Properties predicted by machine learning

| crystal | symmetry | case | theory | remark | result |
|---|---|---|---|---|---|
| amorphous SiO2/HfO2 with an oxide layer of Ag | - | - | ML-DFT-r2SCAN | a learned potential made the glass; this method failed a lab check; the HfO2 is largely crystalline | ΔV_th -0.95 V |
| K2(OH)Cl | P21/m | (100) surface, from the bulk band edges | ML-DFT-HSE06 | - | ionization energy 5.8 eV |
| Ca5V4O15 | P1, no. 1 | (101) surface plane, from the bulk band edges | ML-DFT-r2SCAN | - | ionization energy 6.5 eV |
| Os(0001) on LaPO4(001) (monazite structure) | - | - | ML-r²SCAN+rVV10 with HSE06 band edges | - | E_c − E_F at the interface 3.5 eV |
| HfTiO4 | I41/amd, no. 141 | La substituting for Hf (LaHf) | ML-PBE0 | further charges may be stable | (0/-1) charge transition level above the VBM 0.8 eV |
| TmBiS3 | R-3m | (0001) surface | ML-r²SCAN+U+rVV10 | 4f levels left out | ionization energy 6.9 eV |
| amorphous 76GeO2-19SiO2-5CaO (mol%) | - | - | ML-r²SCAN+rVV10 | a learned potential made the glass | formation energy E_f -2.0 eV per atom |
| Ba4As2O(101) [I4/mmm]/silver pertechnetate (001) [I41/a] interface | - | - | ML-r²SCAN+rVV10 with HSE06 band edges | - | valence-band offset (film minus the substrate) 2.2 eV |
| a-In20Sn18Se62 | - | - | ML-r²SCAN+rVV10 | a learned potential made the glass | Young's modulus 30 GPa |
| hafnium ditelluride (0001) [P-3m1]/KPrS2(10-14) [R-3m] | - | - | ML-r²SCAN+rVV10 with HSE06 band edges | this method failed a lab check; 4f levels left out | E_c − E_F at the interface 2.3 eV |
| amorphous Ge24Sb5Lu71 | - | - | ML-r²SCAN with HSE06's shift | a learned potential made the glass; this method failed a lab check | estimated E_Tauc 2.3 eV |
| Mg2Be9Si2 | I4/mcm, no. 140 | - | ML-DFT-r2SCAN | - | bulk modulus 94 GPa |
| Ag2HgSiTeS3 | Pc | - | ML-DFT-r2SCAN | - | bulk modulus 49 GPa |
| MgIn2S4 | I-42m | - | ML-r²SCAN+rVV10 | - | m_h* 1.3 m_e |
| amorphous 42.4MgO-17.6Al2O3-22.4HfO2-17.6SiO2 (mol%) | - | - | ML-r²SCAN+rVV10 | a learned potential made the glass | formation energy E_f -3.2 eV per atom |
| BiCuPdSe3 | P212121 | Ni on Cu's site | ML-r²SCAN with HSE06 band edges | further charges may be stable | (0/-1) charge transition level above the VBM 0.9 eV |
| MgRhAuIn | R-3c, no. 167 | - | ML-DFT-r2SCAN | - | shear modulus μ 30 GPa |
| magnesium diboride (10-10) [P6/mmm] grown on molybdenum ditelluride (0001) [P63/mmc], lattice match 2 | - | - | ML-r²SCAN+rVV10 | this method failed a lab check | W_sep 0.7 J m-2 |
| amorphous 37Ta2O5-43.8SiO2-19.2ZrO2 (mol%) | - | - | ML-r²SCAN+rVV10 | a learned potential made the glass | formation energy E_f -3.1 eV per atom |
| Pd8ScGe2 | C2/m | - | ML-DFT-r2SCAN | - | plasma energy ħω_p 4.1 eV |
| a-Hf0.69Sr0.31O1.25N0.293 | - | - | ML-r²SCAN+rVV10 | a learned potential made the glass | formation energy E_f -3.2 eV per atom |
| Hf3W/amorphous hafnium oxide | - | - | ML-DFT-r2SCAN | a learned potential made the glass; this method failed a lab check | WF_eff 3.5 eV |
| CoO2 | P21/c, no. 14 | (11-1) surface plane | ML-r²SCAN+rVV10 | - | ionization energy 7.0 eV |
| monolayer WSSe (S side down) on VTe2 | - | - | ML-r²SCAN+rVV10 | - | ideal work of separation (unrelaxed) 0.3 J m-2 |